ML estimates for materials that may not exist:

In4(Si4H10S)F12·H2O [P1, No. 1]; ML-HSE06 hybrid DFT; estimated band gap 4.23 eV
Rb3SbTe4 [Cmc2_1, No. 36]; ML-HSE06 hybrid DFT; estimated band gap 1.30 eV
Ce2AuIrP2Se2 [P-4m2]; ML-HSE06 hybrid DFT; estimated band gap 0.00 eV
C15H11IO2S [P1]; ML-evGW0; estimated band gap 5.01 eV
ZrTaZn3FeO9 [P-42_1m, No. 113]; ML-HSE06 hybrid DFT; estimated band gap 3.62 eV
Sr2Gd2Al2Tl2O9 [I4/mmm, No. 139]; ML-HSE06 hybrid DFT; estimated band gap 2.72 eV
SrNd2O4 [Fd-3m]; ML-DD-r²SCANH with spin-orbit coupling (remark: 4f levels left out); estimated band gap 6.20 eV
Ge2SeS2 [P21/c]; ML-DD-RSH-CAM with spin-orbit coupling; estimated band gap 2.69 eV
NaHTe [P2_1/m, No. 11]; ML-HSE06 hybrid DFT; estimated band gap 2.68 eV
Zr4O5N2 [Cm]; ML-HSE06 hybrid DFT; estimated band gap 4.06 eV
Co3SnSe5 [P2/m]; ML-HSE06 hybrid DFT; estimated band gap 0.00 eV
Ti4Nb3V3Si6Sb8 [I4mm]; ML-HSE06 hybrid DFT; estimated band gap 0.00 eV
AuSbCu2 [C2/m, No. 12]; ML-HSE06 hybrid DFT; estimated band gap 0.00 eV
Tl3HgO4 (thallium mercury oxide) [Pm-3m, No. 221]; ML-HSE06 hybrid DFT; estimated band gap 0.00 eV
Mg4Te3O [Pmm2, No. 25]; ML-DD-r²SCANH with spin-orbit coupling; estimated band gap 2.59 eV
KMgZnCl5 [C2/c]; ML-HSE06 hybrid DFT; estimated band gap 5.99 eV
NaLuO2 [I41/amd]; ML-GW (G0W0 from r²SCAN); estimated band gap 6.42 eV
NaMgAlP2 (sodium magnesium aluminum phosphide) [P2/m, No. 10]; ML-HSE06 hybrid DFT; estimated band gap 2.19 eV
C6H5ClIN [P2_12_12_1, No. 19]; ML-HSE06 hybrid DFT; estimated band gap 4.14 eV
Cu3InZrTe4 (copper indium zirconium telluride) [P-43m, No. 215]; ML-HSE06 hybrid DFT; estimated band gap 1.74 eV
Ba2SeF2 [P-3m1]; ML-DD-r²SCANH; estimated band gap 4.96 eV
Li2Pb3ThTe6 (lithium lead thorium telluride) [C2/m, No. 12]; ML-HSE06 hybrid DFT; estimated band gap 1.83 eV
Mg16Bi31PO64 [Cm]; ML-HSE06 hybrid DFT; estimated band gap 2.17 eV
Tl3Cd2P12S2 [C2/m, No. 12]; ML-HSE06 hybrid DFT; estimated band gap 0.79 eV
La-Ag-In compound La4Ag2In5 [P2/m, No. 10]; ML-HSE06 hybrid DFT; estimated band gap 0.00 eV
C4H14Br4N2Sn [P2_1/c, No. 14]; ML-HSE06 hybrid DFT; estimated band gap 3.61 eV
CrP (chromium phosphide) [F-43m, No. 216]; ML-HSE06+D3; estimated band gap 0.04 eV
TiTeBi [Pmn2_1, No. 31]; ML-HSE06 hybrid DFT; estimated band gap 0.00 eV
Li4Bi2BrCl5 [Pmmm, No. 47]; ML-HSE06 hybrid DFT; estimated band gap 0.74 eV
Cs2CeF6 [P-3m1]; ML-HSE06 hybrid DFT; estimated band gap 5.40 eV
Sr2GaSSe5 [Cmc2_1, No. 36]; ML-HSE06 hybrid DFT; estimated band gap 0.35 eV
LiGdMo3O8 (lithium gadolinium molybdenum oxide) [P3m1, No. 156]; ML-HSE06 hybrid DFT; estimated band gap 2.22 eV